Within ML-r2SCAN+rVV10, the (131) surface of Bi3SnTe2 (space group C2/c) is found to have a surface energy of 0.35 J/m².
Within ML-r2SCAN+rVV10, amorphous Ga25S27Te48 (remark: a learned potential made the glass) is found to have a density of 4.79 g/cm³.
K3Tl2AcO6 (space group C2/m) was studied in ML-r²SCAN, where its energy of formation equals -1.70 eV per atom.
MnBe3Al3As3Se4 (space group P2/m) was studied in ML-r²SCAN, where its electronic permittivity equals 6.87.
Interstitial Nb in Tb2ScNbO7 (space group P3) (in the growth that favours it most) was studied in ML-r2SCAN with HSE06 band edges (remark: further charges may be stable), where its formation energy with Fermi level in mid gap equals -0.09 eV.
Within ML-r²SCAN, Ti2MnIr (space group P4/mmm) is found to have a plasma frequency of 3.16 eV.
A dilute Bi solute in Al (space group Pm-3n) was studied in ML-r²SCAN, where its heat of solution from its element equals 1.60 eV.
Within ML-r2SCAN with HSE06 band edges, Ge (001) with a Ca3Au overlayer (remark: this method failed a lab check) is found to have an electron barrier of 0.22 eV.
Within ML-r²SCAN, MnNi2Ag (space group Fm-3m) is found to have an estimated band gap of 0.00 eV.
Within an ML model of a learned potential, amorphous Se75Si15Te10 is found to have a density of 3.87 g/cm³.
Be2InPN4 (space group I-42m) (temperature: 300) was studied in ML-r²SCAN, where its mean lattice thermal conductivity with one isotope of each element at 300 K by the Boltzmann equation in r2SCAN equals 39 W/(m K).
SiGe (110) with a NbRh overlayer was studied in ML-r2SCAN with HSE06 band edges (remark: this method failed a lab check), where its electron barrier equals 0.70 eV.
Within ML-HSE, Al4SnSb2Te (space group I-4) is found to have an energy of formation of -0.21 eV per atom.
Within ML-r²SCAN, Ti4In3Ni3W4 (space group P-3m1) is found to have a bulk modulus of 165 GPa.
Within ML-r2SCAN+rVV10, a ZnAl2O4 (100)/SrSnO3 (010) stack (remark: this method failed a lab check) is found to have a work of separation of 2.56 J/m².
Pnma SrSnO3(010) on Fd-3m Si(110), fit 2 was studied in ML-r2SCAN+rVV10 with HSE06 band edges, where its valence offset (film less substrate) equals -2.80 eV.